Estimated by a model fitted to DFT

Calculations on P-3m1 SiTe2(10-10)/C2/c LaNbO4(22-1) with ML-r2SCAN+rVV10 (remark: this method failed a lab check: work of separation) yield a work of separation of 0.42 J m⁻².
Calculations on Hf(0001) on X1 oxyorthosilicate-structured La2SiO5(−101) with ML-r2SCAN+rVV10 (remark: this method failed a lab check: a work of adhesion's change between two substrates) yield a work of separation of 1.58 J m⁻².
With ML-r2SCAN+rVV10, we obtain for R-3m Ti5Al2C3(0001)/P2_1/c Co2Al9(101) a work of separation of 3.99 J m⁻².
Calculations on F-43m LiZnN(110)/R-3 Ba2BiSbO6(10-14) with ML-r2SCAN+rVV10 yield a work of separation of 1.8 J m⁻².
Calculations on Ba(110) on MgF2(100) (rutile structure) with ML-r2SCAN+rVV10 (remark: this method failed a lab check: a work of adhesion's change between two substrates) yield a work of separation of 0.43 J m⁻².
Calculations on Pm-3m CuAu3(110)/I4/mmm CaO2(001) with ML-r2SCAN+rVV10 (remark: this method failed a lab check: work of separation) yield a work of separation of 0.94 J m⁻².
With ML-r2SCAN+rVV10, we obtain for Pnma ThSe2(001)/P6_3/mmc BaAgP(0001) a work of separation of 1.14 J m⁻².
Calculations on P4/mmm FePt(001)/Fm-3m Al(110) with ML-r2SCAN+rVV10 yield a work of separation of 4.87 J m⁻².
Calculations on I4/mcm RbN3(100)/P4_2/nmc HfO2(101) with ML-r2SCAN+rVV10 yield a work of separation of 0.77 J m⁻².
Calculations on I4/mcm Cr5B3(001)/Im-3m W(110) with ML-r2SCAN+rVV10 yield a work of separation of 6.59 J m⁻².
With ML-r2SCAN+rVV10, we obtain for P4_2/mnm IrO2(101)/Pbcn W2C(010) a work of separation of 4.36 J m⁻².
Calculations on P4_32_12 SiO2(100)/P-3m1 SrMg2As2(0001) with ML-r2SCAN+rVV10 yield a work of separation of 2.71 J m⁻².
With ML-r2SCAN+rVV10, we obtain for Pm-3m YMg(110)/Pa-3 ZnSe2(110) (remark: this method failed a lab check: work of separation) a work of separation of 3.3 J m⁻².
With ML-r2SCAN+rVV10, we obtain for P21/m PbTi3O7(001) on Pbam Ca2SnO4(010) a work of separation of 1.59 J m⁻².
Calculations on Fm-3m NbN(100) on Pm-3m YZn(110) with ML-r2SCAN+rVV10 yield a work of separation of 2.25 J m⁻².
Calculations on Fm-3m PrH2(110)/Pmmn TaNi3(001) with ML-r2SCAN+rVV10 yield a work of separation of 2.44 J m⁻².
With ML-r2SCAN+rVV10, we obtain for P6_3/mmc Ti2AlN(0001)/P4/nmm ZrS(001) a work of separation of 2.94 J m⁻².
With ML-r2SCAN+rVV10, we obtain for P4/mmm TaRu(111)/Pm-3m PrMg(110) a work of separation of 3.34 J m⁻².
Calculations on Cmc2_1 Cs2Se3(010)/Fd-3m CoAl2O4(100) with ML-r2SCAN+rVV10 yield a work of separation of 0.93 J m⁻².
With ML-r2SCAN+rVV10, we obtain for Ru(0001) on Ti-ended Ti5Si3(10−11) (Mn5Si3 structure) (remark: this method has passed no lab check, and failed one on pairs that react) a work of separation of 4.86 J m⁻².
Calculations on Pn-3m SiC2N4(110)/Cmce KO(110) with ML-r2SCAN+rVV10 yield a work of separation of 0.6 J m⁻².
With ML-r2SCAN+rVV10, we obtain for Pm-3m TmTl(100)/Pbca HfO2(010) (remark: this method failed a lab check: work of separation) a work of separation of 3.03 J m⁻².
With ML-r2SCAN+rVV10, we obtain for I4/m Ba2CaWO6(112)/Imma NiFe2O4(100) [spinel (110)] a work of separation of 2.75 J m⁻².
With ML-r2SCAN+rVV10, we obtain for Cmcm ScGe2(021)/Fm-3m Pt(110) a work of separation of 4.22 J m⁻².
Calculations on Fd-3m MgAl2O4(110)/Pnma NdScO3(001) with ML-r2SCAN+rVV10 yield a work of separation of 2.81 J m⁻².
Calculations on Pm-3m FeNi3(100)/Cmcm ZrSi2(021) with ML-r2SCAN+rVV10 yield a work of separation of 4.15 J m⁻².
Calculations on Pm-3m YAg(110)/I4/mmm Th2N2Te(101) with ML-r2SCAN+rVV10 (remark: this method failed a lab check: work of separation) yield a work of separation of 1.24 J m⁻².
Calculations on Im-3m Nb(111)/P4/mbm YB4(100) with ML-r2SCAN+rVV10 yield a work of separation of 3.05 J m⁻².
Calculations on Fm-3m Co(111)/F-43m BeSe(100) with ML-r2SCAN+rVV10 (remark: this method failed a lab check: work of separation) yield a work of separation of 1.41 J m⁻².
Calculations on I4/mcm Ta2Ni(101)/Cmc2_1 MoP2(021) with ML-r2SCAN+rVV10 yield a work of separation of 3.65 J m⁻².
Calculations on Pm-3m SrMg(110) on Ama2 Sr2SnS4(010) with ML-r2SCAN+rVV10 (remark: this method failed a lab check: work of separation) yield a work of separation of 1.7 J m⁻².
Calculations on Zr(0001) on C49-structured ZrSi2(001) with ML-r2SCAN+rVV10 (remark: this method has passed no lab check, and failed one on pairs that react) yield a work of separation of 3.91 J m⁻².